Surrogate-model predictions

We ran ML-estimated r2SCAN on Co_int in charge state 0 in ZrO2 (space group P42/nmc) (tetragonal) and found that its migration barrier is 1.43 eV.

We ran estimated r2SCAN on Ti(Zn) diffusing via V(Zn) carrying total charge -1 in ZnS (zinc-blende) and found that its energy barrier for diffusion (excluding formation) is 1.51 eV.

When diffusing Mn interstitials in the +4 charge state in TiO2 (rutile) is calculated with estimated r2SCAN, the migration barrier is 1.28 eV.

When Sc(i), q = +3 in rutile SnO2 is calculated with ML-HSE06, the diffusion barrier is 0.54 eV.

When Pd in interstitial configuration [+3] in Y3Al5O12 (space group Ia-3d) (garnet) is calculated with ML-estimated r2SCAN, the migration barrier is 1.06 eV.

When vacancy-mediated Zr_C (V_C partner) in charge state -1 in C (diamond-cubic) is calculated with ML-predicted r2SCAN, the migration barrier is 9.27 eV.

We ran estimated r2SCAN on diffusing W interstitials in the +1 charge state in crystalline InGaZnO4, with Ga and Zn ordered in rows and found that its diffusion barrier is 1.03 eV.

We ran ML-estimated r2SCAN on As on C moving with a neighbouring V_C carrying total charge +1 in SiC (space group P63mc) (4H) and found that its energy barrier for diffusion (excluding formation) is 5.13 eV.

When Ru in interstitial configuration, q = +2 in GaP (space group F-43m) (zinc-blende) is calculated with estimated HSE06, the activation energy for migration is 1.49 eV.

We ran surrogate r2SCAN on interstitial Ge diffusion in BAs (space group F-43m) (zinc-blende, charge 0) and found that its migration barrier is 1.39 eV.

We ran ML-predicted r2SCAN on Co_i^+1 in polar orthorhombic HfO2 and found that its rate-limiting migration barrier is 1.95 eV.

We ran estimated r2SCAN on migration of interstitial Co in CaF2 (space group Fm-3m) (fluorite-type, charge +3) and found that its migration barrier is 2.51 eV.